ML estimates

CsRb3Sb4P8S24 in No. 14 | ML-r2SCAN + SOC | r2SCAN gap with the coupling: 2.30 eV
Ag2CuPdBr6 in No. 1 | ML-r2SCAN + SOC | r2SCAN gap with the coupling: 0.47 eV
Sc2SnO5 in No. 58 | ML-r2SCAN + SOC | r2SCAN gap with the coupling: 3.67 eV
C8H5FeBrTe2S in No. 2 | ML-r2SCAN + SOC | r2SCAN gap with the coupling: 1.82 eV
As22H32S4 in No. 2 | ML-r2SCAN + SOC | r2SCAN gap with the coupling: 1.72 eV
C20H18CoN6O10 in No. 2 | ML-r2SCAN + SOC | r2SCAN gap with the coupling: 1.49 eV
Rb6ScAg3P2O9 in F222 | ML-r2SCAN + SOC | r2SCAN gap with the coupling: 1.88 eV
BaCaHf2N4 in No. 99 | ML-r2SCAN + SOC | r2SCAN gap with the coupling: 1.52 eV
Ho3InTe6 in No. 36 | ML-r2SCAN + SOC (remark: 4f levels left out) | r2SCAN gap with the coupling: 0.96 eV
RbTi2(PO3F)2(PO4)F2 in No. 13 | ML-r2SCAN + SOC | r2SCAN gap with the coupling: 3.33 eV
BaSc2Se4 in No. 59 | ML-r2SCAN + SOC | r2SCAN gap with the coupling: 1.30 eV
TlSnGe2BS8 in No. 79 | ML-r2SCAN + SOC | r2SCAN gap with the coupling: 2.23 eV
K2HfTe3O12 in No. 166 | ML-r2SCAN + SOC | r2SCAN gap with the coupling: 2.57 eV
Na2BiPaO6 in No. 146 | ML-r2SCAN + SOC | r2SCAN gap with the coupling: 2.06 eV
RbTa2BiO7 in No. 146 | ML-r2SCAN + SOC | r2SCAN gap with the coupling: 3.20 eV
CdInSbS in No. 160 | ML-r2SCAN + SOC | r2SCAN gap with the coupling: 0.04 eV
GeF4 in I4/mmm | ML-r2SCAN + SOC | r2SCAN gap with the coupling: 4.99 eV
SnPtO4 in No. 52 | ML-r2SCAN + SOC | r2SCAN gap with the coupling: 0.99 eV
C10F11Cl4NdCo2 in Cmc21 | ML-r2SCAN + SOC (remark: 4f levels left out) | r2SCAN gap with the coupling: 3.13 eV
Pb3Bi2Te6 in No. 12 | ML-r2SCAN + SOC | r2SCAN gap with the coupling: 0.07 eV
Ca3AsN in No. 62 | ML-r2SCAN + SOC | r2SCAN gap with the coupling: 1.33 eV
C8H11Br3Ti in No. 2 | ML-r2SCAN + SOC | r2SCAN gap with the coupling: 2.18 eV
B8H14O5 in No. 4 | ML-r2SCAN + SOC | r2SCAN gap with the coupling: 5.98 eV
La3InSe6 in No. 36 | ML-r2SCAN + SOC | r2SCAN gap with the coupling: 2.02 eV